A machine-learned model estimated all of the following values to approximate the stated functional; they are not calculations or measurements. Some random noise has been added.

The ML-r2SCAN prediction for the film-substrate work of separation (including relaxation, with the impurity remaining on the surface where it is more stable) of a film of Y(0001) on ZrO2(001) (tetragonal zirconia structure) with H at a dose of 1.1e15 cm^-2 at the interface (remark: not checked against measurements) is 1.6 J/m².
At the ML-r2SCAN+rVV10 level, the relaxed adhesion energy (work per area to split the interface, minimized over which surface keeps the impurity) for Cu(001) on pseudobrookite-type Ta3N5(110) with C at a coverage of 2/3 ML where the two meet (remark: this method failed its lab check) is 0.5 J/m2.
Question: For interstitial Mn at the plane of contact between Re and Ge(110) (remark: an idealized interface), what is the segregation energy per atom (most stable interface position minus a position inside the semiconductor) in ML-r2SCAN? Answer: -3.2 eV.
The entry for hafnon, HfSiO4 containing W substituting for Hf and the Pt_Hf substitutional defect as nearest neighbours (remark: all defects neutral) records the ML-HSE06 binding energy as 1.84 eV.
Modelling Al(111) bonded to N-ended Ti3AlN(001) (antiperovskite structure) with 1.2e15 atoms/cm² of C in between (remark: this method has passed no lab check, and failed one on pairs that react) with ML-r2SCAN+rVV10, one finds that the work of adhesion (energy per area to part the interface into relaxed surfaces, leaving the impurity where the energy is lower) is 1.7 J/m².
At the ML-r2SCAN level, the interfacial segregation energy for Be on a host lattice site at the junction of CuAl and Si(001) (remark: an idealized interface) is about -1.5 eV.
Checked the ML-r2SCAN relaxed work of separation (impurity left on the energetically preferred surface) for Cu(111) on WO3(010) (monoclinic tungsten trioxide structure) with 7.2 atoms of S per square nanometre between them (remark: not checked against measurements) and got 0.29 J/m².
The interfacial dopant segregation energy for the B interstitial at the RhGe/Si(001) interface (remark: an idealized interface), according to ML-r2SCAN, is -3.43 eV.
If ML-HSE06 is used for Mo on the Si sublattice adjacent to interstitial vanadium in 3C-SiC, the resulting neutral-pair binding energy is 3.0 eV.
Density functional theory with ML-r2SCAN+rVV10 puts the relaxed work of separation (impurity left on the energetically preferred surface) for the Sn(100)-on-calcium hexaboride-type YB6(111) interface carrying an amount of Cl equivalent to 1/4 ML (remark: this method has passed no lab check, and failed one on pairs that react) at 0.5 J/m2.
Result for Nb(110) on TiAl-ended Ti3AlN(111) (antiperovskite structure) with Cl at 13.1 atoms per nm² between them (remark: not checked against measurements), ML-r2SCAN level, work of separation: 1.9 J/m².
The ML-r2SCAN+rVV10 relaxed adhesion energy (work per area to split the interface, minimized over which surface keeps the impurity) for Mg(0001) bonded to ζ-Fe2N-type Mo2C(111) with B at a dose of 4.1e14 cm^-2 in between (remark: this method has passed no lab check, and failed one on pairs that react) is 2.84 J/m².
Applied to a film of W(110) on andalusite-type Al2SiO5(001) with 1.1e15 H atoms per square centimetre at the interface (remark: this method failed a lab check: a work of adhesion's change between two substrates), ML-r2SCAN+rVV10 gives the work of separation after relaxation as 1.00 J/m2.
